* Mo5Si3 on ZnO(0001): ML-r2SCAN with HSE06 band edges (remark: this method failed a lab check) Schottky barrier to the conduction band -0.5 eV
* interface between WN and GaN(000-1): ML-r2SCAN with HSE06 band edges (remark: this method failed a lab check) Schottky barrier to the conduction band 1.5 eV